Estimated by a model fitted to DFT

formula & method & remark & work of separation [J/m²] \\
\hline
Pm-3m TiTc(110) on I-42d CdSnP2(101) & ML-predicted r2SCAN+rVV10 & this method failed a lab check: work of separation & 2.7 \\
Fd-3m Ti2C(111) on P6/mmm MgB2(0001) & ML-predicted r2SCAN+rVV10 & - & 8.5 \\
Ce(111) on top of Sn-terminated Zr$_{2}$SnC(0001) (211 MAX structure) & ML-predicted r2SCAN+rVV10 & this method has passed no lab check, and failed one on pairs that react & 2.8 \\
Cu(100)/LaNbO$_{4}$(110) stack & ML-predicted r2SCAN+rVV10 & this method failed a lab check: work of separation & 0.9 \\
Cu$_{2}$MgSiSe$_{4}$(110)/InPO$_{4}$(010) stack & ML-predicted r2SCAN+rVV10 & - & 0.6 \\
CuAl(11-2)/Na$_{2}$Te(110) stack & ML-predicted r2SCAN+rVV10 & this method failed a lab check: work of separation & 0.8 \\
Pm-3m TaIr3(100) on Pnma PdSi(011) & ML-predicted r2SCAN+rVV10 & - & 4.1 \\
TaIrTe$_{4}$(001)/MoB$_{2}$(10-14) stack & ML-predicted r2SCAN+rVV10 & - & 0.9 \\